Q: What does ML-r2SCAN give for a dilute Zr solute in Mo (Im-3m)?
A: The solution energy relative to the elemental solute is -0.2 eV.

Task: estimate the ML-r2SCAN with HSE06 band edges result for a Ni_Si center in Si (Fd-3m) (remark: further charges may be stable).
Answer: transition level ε(1+/0) measured from the VBM 0.2 eV

Task: estimate the ML model of a learned potential result for amorphous Si85Al15 oxynitride with 38% N.
Answer: density ρ 2.7 g/cm^3

Q: What does ML-r2SCAN+U give for GaScCr2O6 (R3)?
A: The CBM effective mass is 2.6 m_0.

Q: What does ML-r2SCAN give for H in the Ni matrix (T = 850 K)?
A: The ΔG_seg (bulk → GB) is -0.3 eV.

Q: What does ML-r2SCAN+rVV10 give for the Al (111)/monolayer MoSi2N4 contact?
A: The unrelaxed work of adhesion is 0.3 J m⁻².

Q: What does ML-r2SCAN+rVV10 give for amorphous Sn0.46Si0.25Hf0.23In0.06Ox (remark: a learned potential made the glass)?
A: The density ρ is 6.1 g/cm^3.

Q: What does ML-r2SCAN+rVV10 with HSE06 band edges give for P-3m1 Pd3P2S8(0001) on Fm-3m CeO2(110)?
A: The VBM of Pd3P2S8 relative to CeO2 is -0.9 eV.

Q: What does ML-r2SCAN with HSE06's shift give for amorphous Al0.75Ti0.16Sr0.09Ox (remark: a learned potential made the glass; this method failed a lab check)?
A: The predicted optical band gap (Tauc) is 4.5 eV.

Task: estimate the ML-r2SCAN result for Ir2Si in contact with O-terminated diamond (100).
Answer: interfacial energy γ -1.1 J m⁻²

Q: What does ML-r2SCAN with HSE06 band edges give for F on O's site in Ca3Al2Si3O12 (Ia-3d) (in the growth that favours it most) (remark: further charges may be stable)?
A: The defect formation energy with EF halfway between the VBM and CBM is 0.5 eV.

Q: What does ML-r2SCAN give for the (116) surface of La3Nb2N6 (I4/mmm)?
A: The electron work function is 2.5 eV.